Predictions of a model fitted to DFT:

ML-HSE06 gives Se-site N in triclinic Mo2RuSe4 in No. 2 (remark: further charges may be stable) an acceptor level (-/0) above Ev of 0.32 eV.
ML-r2SCAN with HSE06 band edges gives a missing Cu atom in monoclinic Cu2PS2Se2Zn in No. 5 (remark: further charges may be stable) an acceptor level (-/0) above Ev of 0.08 eV.
ML-HSE06 predicts that Mg-site Ni in cubic HgMg3Te4 in No. 215 (remark: further charges may be stable) has an acceptor level (-/0) above Ev of 1.48 eV.
ML-HSE06 gives Be-site Cu in orthorhombic AsBePSn in No. 24 (remark: further charges may be stable) an acceptor level (-/0) above Ev of 0.21 eV.
ML-r2SCAN with HSE06 band edges gives a missing Ta atom in rhombohedral O6Ta3Zr in No. 148 (remark: further charges may be stable) an acceptor level (-/0) above Ev of 0.87 eV.
ML-HSE06 gives P on the Si site in orthorhombic BeP2Si in No. 21 (remark: further charges may be stable) an acceptor level (-/0) above Ev of 1.93 eV.
ML-HSE06 predicts that O-site N in tetragonal O4VY in No. 88 (remark: further charges may be stable) has an acceptor level (-/0) above Ev of 2.12 eV.
ML-r2SCAN with HSE06 band edges predicts that a native Hf interstitial in tetragonal BeHfN2 in No. 122 (remark: further charges may be stable) has an acceptor level (-/0) above Ev of 3.33 eV.
ML-r2SCAN with HSE06 band edges predicts that O-site Fe in hexagonal Ca5O13P3 in No. 176 (remark: further charges may be stable) has an acceptor level (-/0) above Ev of 3.28 eV.
ML-HSE06 gives a missing N atom in tetragonal BeN2Si in No. 122 (remark: further charges may be stable) an acceptor level (-/0) above Ev of 4.78 eV.
ML-r2SCAN+rVV10 with HSE06 band edges gives a missing Na atom in monoclinic Na2HPO3·H2O in No. 14 (remark: further charges may be stable) an acceptor level (-/0) above Ev of 1.96 eV.
ML-HSE06 gives O-site N in trigonal I6Li2O18Pt in No. 143 (remark: further charges may be stable) an acceptor level (-/0) above Ev of 2.24 eV.
ML-HSE06 gives a missing Hf atom in tetragonal CaHfN2 in No. 129 (remark: further charges may be stable) an acceptor level (-/0) above Ev of 1.15 eV.
ML-HSE06 gives a missing As atom in tetragonal AlAsO4 in No. 82 (remark: further charges may be stable) an acceptor level (-/0) above Ev of 3.80 eV.
ML-HSE06 predicts that interstitial O in LaBi3O6 in Ibam (remark: further charges may be stable) has an acceptor level (-/0) above Ev of 1.01 eV.
ML-r2SCAN with HSE06 band edges gives F on O's site in Sr2TiO4 in I4/mmm (remark: further charges may be stable) an acceptor level (-/0) above Ev of 3.83 eV.
ML-r2SCAN with HSE06 band edges predicts that Sr-site Li in orthorhombic SiSr2 in No. 62 (remark: further charges may be stable) has an acceptor level (-/0) above Ev of 0.01 eV.
ML-r2SCAN with HSE06 band edges gives Si on P's site in MnP4 in Cc (remark: further charges may be stable) an acceptor level (-/0) above Ev of 0.18 eV.
ML-r2SCAN with HSE06 band edges predicts that Si-site Al in monoclinic BeGaN3Si in No. 9 (remark: further charges may be stable) has an acceptor level (-/0) above Ev of 0.77 eV.
ML-HSE06 gives a native Sr interstitial in orthorhombic O13Sr2WZr4 in No. 70 (remark: further charges may be stable) an acceptor level (-/0) above Ev of 4.26 eV.
ML-r2SCAN with HSE06 band edges predicts that As-site O in rhombohedral AlAsSZn in No. 160 (remark: further charges may be stable) has an acceptor level (-/0) above Ev of 1.69 eV.
ML-HSE06 gives Fe on the Mn site in rhombohedral Cl4FeMn in No. 166 (remark: further charges may be stable) an acceptor level (-/0) above Ev of 3.25 eV.
ML-HSE06 gives Mg-site La in orthorhombic H10Mg3Na4 in No. 64 (remark: further charges may be stable) an acceptor level (-/0) above Ev of 4.27 eV.
ML-HSE06 predicts that Si on V's site in Zn4V2O9 in P21 (remark: further charges may be stable) has an acceptor level (-/0) above Ev of 0.58 eV.